These calculated values have been blurred a little, so none is exact

With approximate HSE06, we obtain for the F_i defect and S occupying one O site side by side in monoclinic HfO2 (space group P21/c) (remark: S_O–F_i can rearrange into a lower defect; the host may rearrange around F_i(0); F_i can rearrange into a lower defect) a binding energy, neutral complex from neutral partners of 1.78 eV.